Estimated by a model fitted to DFT

Q: What does estimated r²SCAN+rVV10 give for a TaN(11$\bar{2}$0) [P$\bar{6}$m2]/CuAl$_2$(110) [I4/mcm] stack?
A: The work of separation per unit area is 3.16 J/m^2.

Q: What does estimated r²SCAN+rVV10 give for R3m NiS(11-20) on Pna21 ZnGeN2(010) (remark: this method failed a lab check: work of separation)?
A: The work of separation per unit area is 1.51 J/m^2.

Task: estimate the estimated r²SCAN+rVV10 result for Pb(111) on BaO(110) (rock salt structure) (remark: this method failed a lab check: a work of adhesion's change between two substrates).
Answer: interface separation energy 0.84 J/m^2

Q: What does estimated r²SCAN+rVV10 give for a ZrTe$_3$(10$\bar{1}$) [P2$_1$/m]/BaTiO$_3$(110) [P4mm] stack (remark: this method failed a lab check: work of separation)?
A: The work of separation per unit area is 0.77 J/m^2.

Q: What does estimated r²SCAN+rVV10 give for an YMg(100) [Pm$\bar{3}$m]/ZrSe$_2$(0001) [P$\bar{3}$m1] stack (remark: this method failed a lab check: work of separation)?
A: The work of separation per unit area is 2.08 J/m^2.

Task: estimate the estimated r²SCAN+rVV10 result for Pm-3m LiTl(110) on R-3m Sb2Te3(0001) (remark: this method failed a lab check: work of separation).
Answer: work of separation per unit area 0.66 J/m^2

Task: estimate the estimated r²SCAN+rVV10 result for an AgScSe$_2$(10$\bar{1}$0) [P$\bar{3}$m1]/BaGeO$_3$(001) [P2$_1$2$_1$2$_1$] stack.
Answer: work of separation per unit area 0.42 J/m^2

Q: What does estimated r²SCAN+rVV10 give for a Fe$_3$Al(100) [Fm$\bar{3}$m]/LaAsTe(001) [Pnma] stack (remark: this method failed a lab check: work of separation)?
A: The work of separation per unit area is 1.82 J/m^2.

Q: What does estimated r²SCAN+rVV10 give for a HoHg(110) [Pm$\bar{3}$m]/HgPo(100) [Fm$\bar{3}$m] stack?
A: The work of separation per unit area is 1.8 J/m^2.

Task: estimate the estimated r²SCAN+rVV10 result for Pm-3m RuAl(100) on R-3m RbTmS2(10-14) (remark: this method failed a lab check: work of separation).
Answer: work of separation per unit area 2.08 J/m^2

Q: What does estimated r²SCAN+rVV10 give for C2/m Pt3Si(11-1) on C2/m Zn2V2O7(110) (remark: this method failed a lab check: work of separation)?
A: The work of separation per unit area is 0.99 J/m^2.

Q: What does estimated r²SCAN+rVV10 give for a Ti$_2$O(0001) [P$\bar{3}$m1]/ThIr$_5$(11$\bar{2}$1) [P6/mmm] stack?
A: The work of separation per unit area is 5.8 J/m^2.

Q: What does estimated r²SCAN+rVV10 give for Fd-3m Ca2Ta2O7(100) on Pnma SrCO3(101)?
A: The work of separation per unit area is 0.83 J/m^2.

Q: What does estimated r²SCAN+rVV10 give for a CoSi$_2$(110) [Fm$\bar{3}$m]/MgGeO$_3$(110) [C2/c] stack (remark: this method failed a lab check: work of separation)?
A: The work of separation per unit area is 0.88 J/m^2.

Q: What does estimated r²SCAN+rVV10 give for a LaTe(100) [Fm$\bar{3}$m]/SrPd$_5$(10$\bar{1}$0) [P6/mmm] stack?
A: The work of separation per unit area is 2.72 J/m^2.

Q: What does estimated r²SCAN+rVV10 give for a Ti$_2$AlC(0001) [P6$_3$/mmc]/ScSe(100) [Fm$\bar{3}$m] stack?
A: The work of separation per unit area is 2.51 J/m^2.